A fitted model's guesses for materials that may not exist (not calculations).

According to ML-DFT (r2SCAN), orthorhombic InAu10Ba (space group Pmmm) has a modulus of rigidity (G) of 20.4 GPa.
According to ML-DFT (r2SCAN), monoclinic GaIn2CuO5 (space group C2/m) has a modulus of rigidity (G) of 50 GPa.
According to ML-r2SCAN+U, hexagonal Ni2Fe3Zn2Ba4As2O26 (space group P-6m2) has a modulus of rigidity (G) of 48.2 GPa.
At the ML-r2SCAN+rVV10 level, orthorhombic Sn4Pr3Y (space group Pmmm) shows a modulus of rigidity (G) of 30.5 GPa.
According to ML-DFT (r2SCAN), orthorhombic Ti2MnO6 (space group Pbcn) has a modulus of rigidity (G) of 111 GPa.
At the ML-r2SCAN+rVV10 level, CaTa(PO4)Cl2 (space group P-1) shows a modulus of rigidity (G) of 22.1 GPa.
At the ML-DFT (r2SCAN) level, tetragonal Ir2Y2Se (space group I4/mmm) shows a modulus of rigidity (G) of 42.2 GPa.
According to ML-DFT (r2SCAN), K3Sr2Zn2Bi3F20 (space group Amm2) has a modulus of rigidity (G) of 25.8 GPa.
At the ML-DFT (r2SCAN) level, Ti12ReB16Mo7W4 (space group Imm2) shows a modulus of rigidity (G) of 191 GPa.
At the ML-DFT (r2SCAN) level, rhombohedral Mn3W (space group R-3m) shows a modulus of rigidity (G) of 94 GPa.
According to ML-r2SCAN+rVV10, BaAg3Ga3 (space group P63/m) has a modulus of rigidity (G) of 20.3 GPa.
At the ML-DFT (r2SCAN) level, tetragonal Sn6YCa (space group P4/mmm) shows a modulus of rigidity (G) of 22.8 GPa.
According to ML-DFT (r2SCAN), orthorhombic Co3Si (space group Cmcm) has a modulus of rigidity (G) of 105 GPa.
At the ML-DFT (r2SCAN) level, trigonal K2ZrAs2O8 (space group P-3) shows a modulus of rigidity (G) of 21.7 GPa.
At the ML-r2SCAN+rVV10 level, orthorhombic CaSiRh2Se8 (space group F222) shows a modulus of rigidity (G) of 20.2 GPa.
At the ML-DFT (r2SCAN) level, Zr3In3Pd4 (space group P4/mbm) shows a modulus of rigidity (G) of 48.7 GPa.